Machine-learning estimates, not calculations

Ga₂S₃(010) [Cc] covered by ScSe(100) [Fm3̄m] was studied in ML-estimated r2SCAN+rVV10 (remark: this method failed a lab check: work of separation), where its ideal work of separation equals 0.84 J m-2.

HoTe(100) [Fm3̄m] covered by MoSi₂(001) [I4/mmm] was studied in ML-estimated r2SCAN+rVV10, where its ideal work of separation equals 1.7 J m-2.

P4/nmm SmSF(001) on Pnma CaSnO3(010) was studied in ML-estimated r2SCAN+rVV10, where its ideal work of separation equals 1.48 J m-2.

InVO₄(011) [Cmcm] covered by Ta(110) [Im3̄m] was studied in ML-estimated r2SCAN+rVV10 (remark: this method failed a lab check: work of separation), where its ideal work of separation equals 2.87 J m-2.

P63/mmc Ti2InN(0001) on P4/nmm ZrSiSe(001) was studied in ML-estimated r2SCAN+rVV10, where its ideal work of separation equals 2.71 J m-2.

CuZn(110) on ZrO2(110) (polar orthorhombic hafnia structure) was studied in ML-estimated r2SCAN+rVV10 (remark: this method failed a lab check: a work of adhesion's change between two substrates), where its ideal work of separation equals 1.27 J m-2.

Within ML-estimated r2SCAN+rVV10, TlAgTe(001) [Pnma] covered by V(110) [Im3̄m] (remark: this method failed a lab check: work of separation) is found to have an ideal work of separation of 2.04 J m-2.

Within ML-estimated r2SCAN+rVV10, CaZn₂As₂(0001) [P3̄m1] covered by Bi₂Se₃(0001) [R3̄m] is found to have an ideal work of separation of 0.53 J m-2.